Surrogate-model predictions

Within surrogate HSE06, a complex of a substitutional manganese impurity at the hafnium site and a substitutional zirconium impurity at the hafnium site (Mn<sub>Hf</sub>–Zr<sub>Hf</sub>) in baddeleyite-type HfO<sub>2</sub> (remark: shallow levels aren't counted) is found to have a donor level (+1/0) above E<sub>v</sub> of 1.08 eV.

Within ML-predicted HSE06, vacancy-assisted diffusion of substitutional calcium on carbon sites in 4H-SiC (doubly positive) is found to have a migration barrier of 4.9 eV.

A complex of a substitutional strontium impurity at the zirconium site and a nickel interstitial defect (Sr<sub>Zr</sub>–Ni<sub>i</sub>) in monoclinic ZrO<sub>2</sub> was studied in ML-predicted HSE06 (remark: shallow levels aren't counted), where its donor level (+1/0) above E<sub>v</sub> equals 1.22 eV.

A complex of a lithium interstitial defect and a lithium interstitial defect (Li<sub>i</sub>–Li<sub>i</sub>) in wurtzite GaN (space group P6<sub>3</sub>mc, No. 186) was studied in ML-estimated HSE06, where its pairing energy (positive = bound) for neutral pair from neutral constituents equals -0.29 eV.

Within estimated r²SCAN, interstitial iodine diffusion in wurtzite AlN (singly negative) is found to have a migration barrier of 1.33 eV.

Within ML-HSE06, a complex of a substitutional barium impurity at the silicon site and a substitutional rhenium impurity at the silicon site (Ba<sub>Si</sub>–Re<sub>Si</sub>) in low quartz (SiO<sub>2</sub>) is found to have a pairing energy (positive = bound) for Ba<sub>Si</sub><sup>+1</sup> + Re<sub>Si</sub><sup>+2</sup> → (Ba<sub>Si</sub>-Re<sub>Si</sub>)<sup>+3</sup> of 0.53 eV.

Within ML-HSE06, a complex of a substitutional boron atom and a substitutional sulfur atom (B<sub>Si</sub>–S<sub>Si</sub>) in Si-I is found to have a pairing energy (positive = bound) for neutral pair from neutral constituents of 1.4 eV.